{"formula": "monoclinic potassium beryllium selenide (K2Be3Se4)", "sg": "P2/c, #13", "case": "Si_{Be} defect, growth conditions giving the lowest defect formation energy", "xc": "ML-r²SCAN with HSE06 band edges", "remark": "further charges may be stable", "formation energy ΔEf with the Fermi level at the center of the bandgap [eV]": 1.8}
{"formula": "non-crystalline tin silicon oxide (Sn0.93Si0.07O2)", "xc": "ML-r²SCAN+rVV10", "remark": "a learned potential made the glass", "formation energy relative to the pure elements [eV per atom]": -1.8}
{"formula": "rhombohedral FrCs3ICl3O12", "sg": "R3c, #161", "xc": "ML-DFT-r2SCAN", "predicted energy band gap [eV]": 4.2}
{"formula": "amorphous Co36C40P24", "xc": "ML-DFT-r2SCAN", "remark": "a learned potential made the glass", "density [g/cm³]": 5.7}
{"formula": "non-crystalline ScTaHfSrOx (Sc:Ta:Hf:Sr = 41:34:17:8)", "xc": "ML-r²SCAN+rVV10", "remark": "a learned potential made the glass", "formation energy relative to the pure elements [eV per atom]": -3.5}
{"formula": "orthorhombic gallium molybdenum oxide (Ga3MoO6)", "sg": "Cmmm, #65", "xc": "ML-r²SCAN+U+rVV10", "formation energy from the elements [eV per atom]": -2.1}
{"formula": "tetragonal gallium aluminum antimonide (Ga2AlSb3)", "sg": "I-4m2, #119", "case": "Mg_{Al} defect", "xc": "ML-r²SCAN+rVV10 with HSE06 band edges", "remark": "further charges may be stable", "(0/-) CTL above the VBM [eV]": 0.0}
{"formula": "non-crystalline Ge–Te–Se (17 at.% Ge, 22 at.% Te and 61 at.% Se)", "xc": "ML-r²SCAN+rVV10", "remark": "a learned potential made the glass", "formation energy relative to the pure elements [eV per atom]": -0.1}
{"formula": "non-crystalline BWOx (B:W = 90:10)", "xc": "ML-r²SCAN+rVV10", "remark": "a learned potential made the glass", "Young's modulus [GPa]": 33}
{"formula": "tetragonal ordered Mg0.5Zn0.5SiP2(001) surface", "sg": "I-4, #82", "xc": "an ML model of the study of adsorption in HSE06+D4 (starting from r²SCAN+rVV10's structures)", "adsorption energy of sulfur from HSE06 with the D4 dispersion correction [eV]": -1.3}
{"formula": "tetragonal intermetallic LaZrSc2Zn2", "sg": "I4/mmm, #139", "xc": "ML-DFT-r2SCAN", "formation energy from the elements [eV per atom]": -0.2}
{"formula": "diamond-type C(111)–CuPd(110) interface", "xc": "ML-r²SCAN+rVV10", "remark": "this method failed a lab check", "work of separation W_sep [J/m²]": 1.8}
{"formula": "a-Ni–Hf–Si (63 at.% Ni, 28 at.% Hf and 9 at.% Si)", "xc": "ML-DFT-r2SCAN", "remark": "a learned potential made the glass", "density [g/cm³]": 11.0}
{"formula": "orthorhombic magnesium selenate", "sg": "Cmcm, #63", "xc": "ML-DFT-r2SCAN", "bulk modulus K [GPa]": 69}
{"formula": "ErSi deposited on AlN(000-1)", "xc": "ML-r²SCAN with HSE06 band edges", "remark": "this method failed a lab check; 4f levels left out", "n-type barrier height [eV]": 2.7}
{"formula": "Sc3RuC4 deposited on AlGaN2(0001)", "xc": "ML-DFT-r2SCAN", "interface energy per unit area [J/m²]": 0.0}
{"formula": "non-crystalline CaBSiOx (Ca:B:Si = 60:27:13)", "xc": "ML-DFT-r2SCAN", "remark": "a learned potential made the glass", "static relative permittivity": 10}
{"formula": "trigonal ordered MgSe0.2S0.8", "sg": "P3m1, #156", "xc": "ML-DFT-r2SCAN", "static dielectric constant": 6.4}
{"formula": "tetragonal NiMnSO6", "sg": "P42nm, #102", "xc": "ML-DFT-HSE06", "electronic contribution to the dielectric constant": 6.6}
{"formula": "tetragonal magnesium zinc phosphide (Mg2ZnP2)", "sg": "I4/mcm, #140", "xc": "ML-DFT-r2SCAN", "electron band mass [mₑ]": 0.3}
{"formula": "hexagonal zirconium iridium phosphide (Zr6IrP2)", "sg": "P-62m, #189", "xc": "ML-DFT-PBEsol", "formation energy from the elements [eV per atom]": -1.0}
{"formula": "Tl3In3SiS8", "sg": "Cc", "case": "(010) surface", "xc": "ML-r²SCAN+rVV10", "VBM depth below vacuum [eV]": 5.8}
{"formula": "orthorhombic niobium manganese iron silicide (Nb2MnFeSi2)", "sg": "Pmc21, #26", "xc": "ML-DFT-PBEsol", "modulus of rigidity (G) [GPa]": 117}
{"formula": "monoclinic intermetallic NiAlGa", "sg": "C2/m, #12", "xc": "ML-DFT-r2SCAN", "predicted energy band gap [eV]": 0.0}
{"formula": "Sr3Mg4Sb4", "sg": "Immm", "case": "(001) surface", "xc": "ML-r²SCAN+rVV10", "work function φ [eV]": 2.5}
{"formula": "monoclinic lutetium nickel oxide (Lu2NiO5)", "sg": "P21/c, #14", "xc": "ML-r²SCAN+U", "hole effective mass [mₑ]": 4}
{"formula": "triclinic NaTi4(PO4)6", "sg": "P-1, #2", "xc": "ML-DFT-r2SCAN", "predicted energy band gap [eV]": 0.0}
{"formula": "CdNbO3", "sg": "P63/mmc", "case": "(10-10) surface", "xc": "ML-DFT-r2SCAN", "work function φ [eV]": 3.8}
{"formula": "monoclinic thallium barium selenide (Tl2Ba3Se6)", "sg": "C2/m, #12", "case": "(001) slab", "xc": "ML-RPBE", "energy of sulfur adsorption with the revised Perdew–Burke–Ernzerhof (RPBE) functional [eV]": 0.4}
{"formula": "SiICl2", "sg": "P-1", "case": "(001) surface", "xc": "ML-r²SCAN+rVV10", "specific surface energy [J/m²]": 0.1}
{"formula": "amorphous Al51Ge36Lu9Si4 oxide", "xc": "ML-r²SCAN+rVV10", "remark": "a learned potential made the glass", "density [g/cm³]": 4.3}
{"formula": "cubic CuBr(110)/cubic Ge(110) stack, fit 2", "xc": "ML-r²SCAN+rVV10 with HSE06 band edges", "valence-band offset (CuBr minus Ge) [eV]": -1.1}